| crystal | symmetry | case | functional | ionization energy [eV] |
|---|---|---|---|---|
| CuLaBaS$_3$ | Pnma | (101) surface, from the bulk band edges | ML-HSE06 hybrid DFT | 5.72 |
| Na3AlS3 | P21/c | (100) surface, from the bulk band edges | ML-HSE06 hybrid DFT | 5.44 |
| dicalcium silicate | Fd-3m | (211) surface, from the bulk band edges | ML-r2SCAN meta-GGA | 5.08 |
| IrKF$_4$ | Pbam | (110) surface, from the bulk band edges | ML-HSE06 hybrid DFT | 6.43 |